Estimated by a model fitted to DFT

zinc blende AlAs, (V_{Al} + Ti_{Al}) complex
functional: surrogate HSE06
pairing energy (Fermi energy at the valence band edge, > 0 is attractive): 0.18 eV

cubic Y2O3 (Ia-3), C on Y's site next to C on Y's site
functional: estimated HSE06
pairing energy (neutral defects, > 0 is attractive): 3.92 eV

beta-Ga2O3 (#12), (Li_{i} + La_{Ga}) complex
functional: ML-estimated HSE06
pairing energy (Fermi energy at the conduction band edge, > 0 is attractive): 0.14 eV

wurtzite AlN (#186), (H_{i} + K_{Al}) complex
functional: ML-estimated HSE06
pairing energy (Fermi energy at mid-gap, > 0 is attractive): 2.56 eV